{"formula": "Na2YSc3O7", "sg": "P1", "xc": "ML-DFT (r2SCAN)", "maximum phonon frequency [cm⁻¹]": 702}
{"formula": "CaAu2F8", "sg": "I422", "xc": "ML-DFT (r2SCAN)", "maximum phonon frequency [cm⁻¹]": 631}
{"formula": "HfAs2S7", "sg": "Fddd", "xc": "ML-r2SCAN+rVV10", "maximum phonon frequency [cm⁻¹]": 466}
{"formula": "NaSbF6", "sg": "Fm-3m", "xc": "ML-DFT (r2SCAN)", "maximum phonon frequency [cm⁻¹]": 693}
{"formula": "SmMn(SO3)2Br", "sg": "P-1", "xc": "ML-r2SCAN+U", "maximum phonon frequency [cm⁻¹]": 1138}
{"formula": "NiRhSb", "sg": "P4/nmm", "xc": "ML-DFT (r2SCAN)", "maximum phonon frequency [cm⁻¹]": 259}
{"formula": "Cs2Rb2UReF12", "sg": "P1", "xc": "ML-r2SCAN+U", "maximum phonon frequency [cm⁻¹]": 563}
{"formula": "Sc2Ni", "sg": "Fd-3m", "xc": "ML-DFT (r2SCAN)", "maximum phonon frequency [cm⁻¹]": 276}
{"formula": "MgPtF6", "sg": "P-31c", "xc": "ML-DFT (r2SCAN)", "maximum phonon frequency [cm⁻¹]": 672}
{"formula": "SnGa2Se2S2", "sg": "P1", "xc": "ML-DFT (r2SCAN)", "maximum phonon frequency [cm⁻¹]": 367}
{"formula": "CsAlSiO4", "sg": "Pnma", "xc": "ML-DFT (r2SCAN)", "maximum phonon frequency [cm⁻¹]": 1136}
{"formula": "YScB3SO", "sg": "P4mm", "xc": "ML-DFT (r2SCAN)", "maximum phonon frequency [cm⁻¹]": 969}
{"formula": "KBi2RuO6", "sg": "R3", "xc": "ML-DFT (r2SCAN)", "maximum phonon frequency [cm⁻¹]": 656}
{"formula": "SeO(P2O7)", "sg": "P-4m2", "xc": "ML-r2SCAN+rVV10", "maximum phonon frequency [cm⁻¹]": 1309}
{"formula": "Pr2O2S", "sg": "P-3m1", "xc": "ML-DFT (r2SCAN)", "maximum phonon frequency [cm⁻¹]": 523}
{"formula": "Rb5AuO2I2", "sg": "P4/m", "xc": "ML-r2SCAN+rVV10", "maximum phonon frequency [cm⁻¹]": 538}
{"formula": "Si2SnMo2O9", "sg": "P4_2/m", "xc": "ML-r2SCAN+rVV10", "maximum phonon frequency [cm⁻¹]": 1054}
{"formula": "Sc2NiPd", "sg": "P-4m2", "xc": "ML-DFT (r2SCAN)", "maximum phonon frequency [cm⁻¹]": 255}
{"formula": "ScZr6N8", "sg": "Fm-3m", "xc": "ML-DFT (r2SCAN)", "maximum phonon frequency [cm⁻¹]": 631}
{"formula": "Ba4Te3S", "sg": "Cmmm", "xc": "ML-r2SCAN+rVV10", "maximum phonon frequency [cm⁻¹]": 196}
{"formula": "BiPPbO5", "sg": "P-1", "xc": "ML-DFT (r2SCAN)", "maximum phonon frequency [cm⁻¹]": 1093}
{"formula": "Pr2CaPt2", "sg": "P4/mbm", "xc": "ML-DFT (r2SCAN)", "maximum phonon frequency [cm⁻¹]": 169}
{"formula": "Ba3Ac4O9", "sg": "R3", "xc": "ML-DFT (r2SCAN)", "maximum phonon frequency [cm⁻¹]": 554}
{"formula": "BiIn2Al(BO3)4", "sg": "C2", "xc": "ML-DFT (r2SCAN)", "maximum phonon frequency [cm⁻¹]": 1435}